# Approximate values from a learned model for real and hypothetical materials (not simulated directly)

* Fm-3m NdTe(100) on P4/nbm BaAl2Te4(100): ML-r²SCAN+rVV10 with HSE06 band edges (remark: this method failed a lab check; 4f levels left out) barrier height ΦBn -0.01 eV
* ditantalum nitride (10-10)/Ag2BaSnS4 (010) stack: ML-r²SCAN+rVV10 with HSE06 band edges (remark: this method failed a lab check) barrier height ΦBn 0.79 eV
* yttrium dodecaboride (110)/Ba5Ta4O15 (0001) stack: ML-r²SCAN+rVV10 with HSE06 band edges (remark: this method failed a lab check) barrier height ΦBn 0.41 eV
* NbIr3 (111)/hexagonal boron nitride (0001) stack: ML-r²SCAN+rVV10 with HSE06 band edges (remark: this method failed a lab check) barrier height ΦBn 3.14 eV
* P63/mmc Tc(0001) on R3m Sb2TeSe2(0001): ML-r²SCAN+rVV10 with HSE06 band edges (remark: this method failed a lab check) barrier height ΦBn -0.24 eV
* Fm-3m TiN(100) on F-43m InP(111)B: ML-r²SCAN+rVV10 with HSE06 band edges (remark: this method failed a lab check) barrier height ΦBn 0.19 eV
* Ti3AlN (100)/LaCuO2 (01-12) stack: ML-r²SCAN+rVV10 with HSE06 band edges (remark: this method failed a lab check) barrier height ΦBn 1.15 eV
* Fm-3m TiN(100) on P-3m1 CaMg2Bi2(10-11): ML-r²SCAN+rVV10 with HSE06 band edges (remark: this method failed a lab check) barrier height ΦBn 0.52 eV
* Co2MnSi (110)/rhombohedral molybdenum disulfide (0001) stack: ML-r²SCAN+rVV10 with HSE06 band edges (remark: this method failed a lab check) barrier height ΦBn 0.59 eV
* P6/mmm MgB2(0001) on Cmcm Ta3N5(110): ML-r²SCAN+rVV10 with HSE06 band edges (remark: this method failed a lab check) barrier height ΦBn 0.21 eV
* Pt3Ge (112)/lithium selenide (111) stack: ML-r²SCAN+rVV10 with HSE06 band edges (remark: this method failed a lab check) barrier height ΦBn 1.87 eV
* strontium (0001)/calcium oxide (100) stack: ML-r²SCAN+rVV10 with HSE06 band edges (remark: this method failed a lab check) barrier height ΦBn 1.16 eV